Machine-learned estimates follow: all values approximate what the named method would give, and none is a calculation or measurement. Some random noise has been added.

For the interfacial segregation energy (energy at the preferred interface site, taking the semiconductor interior as zero) for substitutional silicon on the Ge site at the interface that Ge(110) forms with HfAl₃ (D023) (remark: an idealized interface), the estimated r2SCAN value is 0.0 eV.
The estimated r2SCAN functional places the best-site segregation energy (interface minus semiconductor interior) for the ScRu (relaxed from COD 1523180)/Si(111) heterointerface hosting phosphorus on a host lattice site (remark: an idealized interface) at -1.1 eV.
In this work, the bulk-to-interface transfer energy (dopant energy at the best interface site minus that in the semiconductor) for a substitutional gallium atom at the Tm (hcp)/SiGe(001) interface (remark: an idealized interface) at the estimated r2SCAN level is about -0.7 eV.
Modelling a substitutional aluminum atom at the plane of contact between HfW₂ and Si(110) (remark: an idealized interface) with estimated r2SCAN, one finds that the segregation energy (best interface site versus semiconductor bulk, negative values favour pile-up) is -1.50 eV.
Question: For an extra boron atom between lattice sites sitting between the YZn film and the Si(110) surface (remark: an idealized interface), what is the interface segregation energy (lowest-energy interface site minus semiconductor bulk site) in estimated r2SCAN? Answer: about -3.5 eV.
System: one sulfur atom in an interstitial position at the Si(110) face beneath a layer of ScIr (remark: an idealized interface); functional: estimated r2SCAN; bulk-to-interface transfer energy (dopant energy at the best interface site minus that in the semiconductor): -3.2 eV.
With the estimated r2SCAN functional, the best-site segregation energy for a single phosphorus atom replacing Si at the Si(110) face beneath a layer of TiIr (remark: an idealized interface) works out to -0.87 eV.
System: one boron atom in an interstitial position at the interface of SiGe(001) with an overlayer of Ca₅Ge₃ (relaxed from COD 1525750) (remark: an idealized interface); functional: estimated r2SCAN; bulk-to-interface transfer energy (dopant energy at the best interface site minus that in the semiconductor): -3.6 eV.
At the estimated r2SCAN level, the minimum segregation energy (interface minus semiconductor interior, at the most favourable site) for an interstitial tantalum atom at the interface of Ge(110) with an overlayer of Sb (remark: an idealized interface) is -1.87 eV.
For interstitial cobalt at the Si(110) face beneath a layer of Ti (remark: an idealized interface), the estimated r2SCAN best-site segregation energy is -2.2 eV.
For interstitial niobium at the boundary between Si(111) and a film of YGa₂ (remark: an idealized interface), the estimated r2SCAN segregation energy (best interface site versus semiconductor bulk, negative values favour pile-up) is -1.0 eV.
